According to an ML model of a learned potential, amorphous 81.7SiO2–18.3Sc2O3 (mol%) has a mass density (ρ) of 2.6 g/cm³.
At the ML-r2SCAN+rVV10 level, a-Si0.83Al0.09B0.08O0.841N0.716 (remark: a learned potential made the glass) shows a mass density (ρ) of 2.7 g/cm³.